Zn2Se2B7 (space group P-1, no. 2), temp. 300 K | ML-r2SCAN | frequency ω at which the normalized cumulative κ_L reaches 90%: 256 cm^-1
Fe4BeF12 (space group C2/m, no. 12) | ML-r2SCAN+U | CB1–CB2 separation within the CBM spin channel: 0.04 eV
V5La6SbP3S10 (space group Amm2, no. 38) | ML-r2SCAN | imaginary dielectric function ε_2 (interband only) at 0.75 eV: 7.0
NbNiZn (space group P63/mmc) | ML-r2SCAN | imaginary dielectric function ε_2 (interband only) at 5 eV: 8.29
Rh3Ca2Sr2C5 (space group C2/m, no. 12) | ML-r2SCAN | elastic constant C33: 143 GPa
SrCuCO3F2 (space group P6_3/m, no. 176) | ML-r2SCAN shifted to the HSE06 gap | n(E ⊥ c) at 589 nm: 1.70
CaZn3O4 (space group Cm) | ML-r2SCAN | estimated direct gap E_g^dir: 1.75 eV
CdSiGe3As8 (space group I-42d, no. 122) | ML-r2SCAN | highest zone-centre LO frequency: 385 cm^-1
Al2As2Te5 (space group P3m1, no. 156) | ML-r2SCAN | fraction of daylight transmitted by a 10-nm-thick film: 15.1 %
Im-3m Fe(100) on Cmcm YGe(111) | ML-r2SCAN+rVV10 | shortest interatomic distance across the interface: 2.43 Å
FeIr3B3 (space group Cmcm, no. 63) | ML-r2SCAN | average volume per atom: 10.9 Å3/atom
HgCu2GeSeS3 (space group Cm, no. 8), (010) surface, from the bulk band edges | ML-HSE06 | CBM depth below vacuum: 5.02 eV